Machine-learning estimates, not calculations

At the ML-r²SCAN+rVV10 level, a L12 VRh3(100)/monoclinic TaSb2(001) stack shows a work of separation of 4.4 J/m².
According to ML-r²SCAN+rVV10, a hexagonal Pd2Si(0001)/tetragonal Sn(110) stack has a work of separation of 2.1 J/m².
According to ML-r²SCAN+rVV10, a cubic FeNi3(111)/rhombohedral InF3(01-12) stack (remark: this method failed a lab check: work of separation) has a work of separation of 1 J/m².
At the ML-r²SCAN+rVV10 level, a tetragonal InGaSb2(100) [zincblende (110)]/cubic ScF3(110) stack shows a work of separation of 0.4 J/m².